Learned estimates of DFT results for known or invented materials (not calculations)

| Compound | Symmetry | Theory | Static k value |
|---|---|---|---|
| monoclinic Tl₂NaMnO₄ | #11 | ML-r²SCAN+U and HSE06 | 17.1 |
| triclinic CrTi₂O₇ | #2 | ML-r²SCAN+U and HSE06 | 30.6 |
| rhombohedral GaAsO₃ | #160 | ML-DFT-r2SCAN | 9.3 |
| trigonal RbY₂AsS₂ | #164 | ML-r²SCANh | 14.8 |
| orthorhombic Li₂MgN₂H₂ | #60 | ML-r²SCANh | 8.7 |
| Zn3ZrTi2N6 | Pna21 | ML-DFT-r2SCAN | 15.8 |
| orthorhombic SrCa₂Po₃ | #71 | ML-r²SCAN and r²SCAN+rVV10 | 12.3 |
| cubic PuW₂O₈ | #198 | ML-r²SCANh | 8.9 |